Machine-learning estimates for materials that may not exist.

N_Sn in Li2SnTeS2 [Imm2] was studied in ML-DD-RSH-CAM (remark: further charges may be stable), where its transition level above valence band (+1/0) equals 1.19 eV.

Within ML-r2SCAN+rVV10 with HSE06 band edges, F_Se in WMoSe4 [Cmm2] (remark: further charges may be stable) is found to have a transition level above valence band (+1/0) of 0.67 eV.

H_i in K2TeO3 [P-3] was studied in ML-DD-RSH-CAM (remark: further charges may be stable), where its transition level above valence band (+1/0) equals 4.54 eV.

Vac_Te in ScAl10Te16 [R3m] was studied in ML-DD-RSH-CAM (remark: further charges may be stable), where its transition level above valence band (+1/0) equals 0.65 eV.

Within ML-r2SCAN with HSE06 band edges, Al_Mg in MgV2O6 [Pbcn] (remark: further charges may be stable) is found to have a transition level above valence band (+1/0) of 2.74 eV.

As_Ge in Ge8Se7S [P-1] was studied in ML-r2SCAN+rVV10 with HSE06 band edges (remark: further charges may be stable), where its transition level above valence band (+1/0) equals 1.00 eV.

N_O in ScVO4 [Cmcm] was studied in ML-DFT-HSE06 (remark: further charges may be stable), where its transition level above valence band (+1/0) equals 1.25 eV.

Sn on In's site in InAlSb2 [I-42d] was studied in ML-DFT-HSE06 (remark: further charges may be stable), where its transition level above valence band (+1/0) equals 1.25 eV.

La on Ca's site in Sr2CaGa2P4 [C2/m] was studied in ML-r2SCAN+rVV10 with HSE06 band edges (remark: further charges may be stable), where its transition level above valence band (+1/0) equals 0.83 eV.

C_O in V2O5 [C2/m] was studied in ML-DD-RSH-CAM (remark: further charges may be stable), where its transition level above valence band (+1/0) equals 3.37 eV.

Br on Se's site in Tb4TeSe3F4 [P21/c] was studied in ML-r2SCAN with HSE06 band edges (remark: further charges may be stable; 4f levels left out), where its transition level above valence band (+1/0) equals 2.11 eV.

Mg_Ge in sillenite Bi12GeO20 was studied in ML-r2SCAN with HSE06 band edges (remark: further charges may be stable), where its transition level above valence band (+1/0) equals 0.49 eV.